Values estimated by a neural network for possibly hypothetical materials (not simulated directly)

We ran ML-r2SCAN+U on BaFe(MoO<sub>4</sub>)<sub>2</sub> (P-1, No. 2) (300 K) and found that its κ<sub>ph</sub> ∥ c is 0.97 W/m-K. When K<sub>3</sub>RbPb<sub>4</sub>S<sub>10</sub> (Cc, No. 9) (300 K) is calculated with ML-r2SCAN+rVV10, the κ<sub>ph</sub> ∥ c is 0.45 W/m-K. When Li<sub>14</sub>Mn<sub>2</sub>O<sub>9</sub> (P-3, No. 147) (300 K) is calculated with ML-r2SCAN+U, the κ<sub>ph</sub> ∥ c is 5.3 W/m-K. We ran ML-r2SCAN meta-GGA on La<sub>2</sub>GeBiSbO<sub>9</sub> (P-1, No. 2) (300 K) and found that its κ<sub>ph</sub> ∥ c is 1.90 W/m-K. When Gd<sub>3</sub>Pa<sub>3</sub>Ge<sub>4</sub>Se<sub>2</sub>O<sub>18</sub> (P2/c, No. 13) (300 K) is calculated with ML-r2SCAN meta-GGA, the κ<sub>ph</sub> ∥ c is 1.99 W/m-K. When KRbBa<sub>6</sub>Ta<sub>2</sub>Se<sub>12</sub> (P-1, No. 2) (300 K) is calculated with ML-r2SCAN+rVV10, the κ<sub>ph</sub> ∥ c is 0.58 W/m-K. When NaGaSe<sub>2</sub> (I-42d, No. 122) (300 K) is calculated with ML-r2SCAN meta-GGA, the κ<sub>ph</sub> ∥ c is 1.39 W/m-K. When Na<sub>4</sub>In<sub>3</sub>BW<sub>4</sub>O<sub>20</sub> (P6<sub>3</sub>, No. 173) (300 K) is calculated with ML-r2SCAN meta-GGA, the κ<sub>ph</sub> ∥ c is 1.59 W/m-K. When AcCr<sub>3</sub>(BO<sub>3</sub>)<sub>4</sub> (C2/m, No. 12) (300 K) is calculated with ML-r2SCAN+U, the κ<sub>ph</sub> ∥ c is 7.5 W/m-K. We ran ML-r2SCAN meta-GGA on SrTaSbO6 (P-31c) (at 300 K) and found that its κ<sub>ph</sub> ∥ c is 3.00 W/m-K. When Eu3C3Se (P-6m2) (at 300 K) is calculated with ML-r2SCAN meta-GGA, the κ<sub>ph</sub> ∥ c is 2.09 W/m-K. We ran ML-r2SCAN meta-GGA on Tm(SO<sub>4</sub>)(OH) (P2<sub>1</sub>/c, No. 14) (300 K) and found that its κ<sub>ph</sub> ∥ c is 2.76 W/m-K. We ran ML-r2SCAN meta-GGA on plutonium dioxide (Pna2<sub>1</sub>, No. 33) (300 K) and found that its κ<sub>ph</sub> ∥ c is 5.2 W/m-K. When Al<sub>2</sub>CTe (P-4m2, No. 115) (300 K) is calculated with ML-r2SCAN meta-GGA, the κ<sub>ph</sub> ∥ c is 21.4 W/m-K. We ran ML-r2SCAN meta-GGA on Ra<sub>3</sub>Lu<sub>4</sub>O<sub>9</sub> (R-3, No. 148) (300 K) and found that its κ<sub>ph</sub> ∥ c is 1.79 W/m-K. When Ce<sub>2</sub>OSF<sub>2</sub> (P6<sub>3</sub>/m, No. 176) (300 K) is calculated with ML-r2SCAN meta-GGA, the κ<sub>ph</sub> ∥ c is 3.56 W/m-K. We ran ML-r2SCAN meta-GGA on PdPTe (Pbca) (at 300 K) and found that its κ<sub>ph</sub> ∥ c is 6.4 W/m-K. We ran ML-r2SCAN meta-GGA on SrPtO3 (Cmcm) (at 300 K) and found that its κ<sub>ph</sub> ∥ c is 26.1 W/m-K. When Na4C5O12 (P-3m1) (at 300 K) is calculated with ML-r2SCAN meta-GGA, the κ<sub>ph</sub> ∥ c is 1.08 W/m-K. We ran ML-r2SCAN+rVV10 on SrAgBi<sub>7</sub>Te<sub>9</sub>S<sub>3</sub> (P2<sub>1</sub>/m, No. 11) (300 K) and found that its κ<sub>ph</sub> ∥ c is 0.39 W/m-K. We ran ML-r2SCAN+rVV10 on CaInAlTe4 (P4/nbm) (at 300 K) and found that its κ<sub>ph</sub> ∥ c is 1.80 W/m-K. When AgScHf2S6 (P-31m) (at 300 K) is calculated with ML-r2SCAN+rVV10, the κ<sub>ph</sub> ∥ c is 0.56 W/m-K. When Al<sub>6</sub>Te<sub>2</sub>C<sub>3</sub>S (I-42d, No. 122) (300 K) is calculated with ML-r2SCAN meta-GGA, the κ<sub>ph</sub> ∥ c is 19.6 W/m-K. When Sc<sub>4</sub>Ge<sub>3</sub>O<sub>12</sub> (P1, No. 1) (300 K) is calculated with ML-r2SCAN meta-GGA, the κ<sub>ph</sub> ∥ c is 3.23 W/m-K.